Estimates for ideal, clean interfaces

We ran ML-estimated r2SCAN+rVV10 on Fddd TiGe2(111) on I4/mmm La2BiO2(103) and found that its W<sub>sep</sub> is 1.09 J m-2.

When Ti<sub>3</sub>SiC<sub>2</sub> (0001) deposited on WB<sub>2</sub> (0001) is calculated with ML-estimated r2SCAN+rVV10, the W<sub>sep</sub> is 7.18 J m-2.

We ran ML-estimated r2SCAN+rVV10 on TaN (11-20) [P-6m2] deposited on MgNb<sub>2</sub>O<sub>6</sub> (100) (remark: this method failed a lab check: work of separation) and found that its W<sub>sep</sub> is 2.22 J m-2.

We ran ML-estimated r2SCAN+rVV10 on MnAl (001) deposited on Os (0001) and found that its W<sub>sep</sub> is 5.02 J m-2.

When HfGeO<sub>4</sub> (001) deposited on AlAsO<sub>4</sub> (10-12) is calculated with ML-estimated r2SCAN+rVV10, the W<sub>sep</sub> is 1.67 J m-2.

When Sn (100) deposited on ZnSe (100) is calculated with ML-estimated r2SCAN+rVV10 (remark: this method failed a lab check: work of separation), the W<sub>sep</sub> is 0.52 J m-2.

We ran ML-estimated r2SCAN+rVV10 on Ni (110) deposited on TaSi<sub>2</sub> (10-11) and found that its W<sub>sep</sub> is 5.01 J m-2.

We ran ML-estimated r2SCAN+rVV10 on LaH<sub>2</sub> (111) deposited on SrMg<sub>2</sub>Bi<sub>2</sub> (0001) (remark: this method failed a lab check: work of separation) and found that its W<sub>sep</sub> is 1 J m-2.

When Rb<sub>2</sub>O (110) deposited on MgSe<sub>2</sub> (110) is calculated with ML-estimated r2SCAN+rVV10, the W<sub>sep</sub> is 1.53 J m-2.

When Rh (111) deposited on MgAl<sub>2</sub>Se<sub>4</sub> (0001) is calculated with ML-estimated r2SCAN+rVV10 (remark: this method failed a lab check: work of separation), the W<sub>sep</sub> is 0.79 J m-2.

We ran ML-estimated r2SCAN+rVV10 on Zr<sub>3</sub>Al<sub>3</sub>C<sub>5</sub> (0001) deposited on Ta<sub>5</sub>N<sub>6</sub> (0001) and found that its W<sub>sep</sub> is 2.8 J m-2.

When Au (110) deposited on SrHg (110) is calculated with ML-estimated r2SCAN+rVV10, the W<sub>sep</sub> is 2.53 J m-2.